Estimates, from a fitted model

Columns: ML-estimated band gap [eV]; ML-estimated bulk modulus K [GPa]; ML-estimated static dielectric constant; ML-estimated formation enthalpy [eV/atom]
NaAs0.9P0.1F6, 6.53, 8.5, 3.96, -2.59
GaBi0.21P0.79, 1.08, 81, 15.0, -0.38
La2PNiO6, 3.49, 147, 16.3, -3.06
Zr0.25Ca0.75H1.96, 2.36, 55, 11.2, -0.61
GeLi2MgSe4, 2.34, 37.9, 8.1, -1.05
GdRbSe3Zn, 2.85, 29.0, 11.8, -1.60
AgGaS2Sn2Te4, 0.93, 30.3, 17.3, -0.34
RbAlS1.4Te0.6, 3.20, 22.8, 7.6, -1.38
GeInPdSe4, 1.50, 34.7, 12.5, -0.48
AlCuGeTe4, 0.80, 36.4, 13.5, -0.31
CdGeO2, 2.34, 72, 12.7, -1.36
RbY0.3Bi2.7O5, 2.79, 36.2, 23.4, -1.56
Cl6Cs2RbV, 2.54, 16.4, 6.2, -2.05
CaLa2O4, 5.19, 100, 27.6, -3.57
Au3FeMg3Se6Te3, 0.87, 43.3, 17.8, -0.55
Ga0.4La0.6ScO3, 5.27, 168, 23.1, -3.58
CoO3P, 3.96, 89, 7.6, -2.03
Rb0.4Cs1.6Se, 3.11, 14.2, 7.2, -1.32
KTi2Bi0.85Ho0.15O6, 3.34, 109, 192, -2.75
Mg0.05Ca0.95Se, 4.04, 52, 10.3, -2.27
BaSb2Tb2Te17Ti4, 0.11, 34.8, 33.9, -0.84
BaFeLaS4Tl, 1.29, 45.9, 26.0, -1.60
Na0.5Li6.5N2Br, 2.63, 42.1, 9.7, -0.73
Zn1.1Ga1.8Si0.015Ge0.085O4, 4.54, 178, 9.8, -2.16